At the ML-r2SCAN with HSE06 band edges level, Br on O's site in SrSc2In2O7 (P42/mnm) (in the growth that favours it most) (remark: further charges may be stable) shows a defect formation energy at mid-gap of 1.86 eV.